Machine-learning estimates, not calculations

* film of Pm-3n Nb3Sn (111) on Fd-3m NdPt2 (100): ML-r2SCAN+rVV10 work of separation 3.71 J/m²
* Pm-3m LaMg(111) on Fm-3m Pt(100): ML-r2SCAN+rVV10 work of separation 4.51 J/m²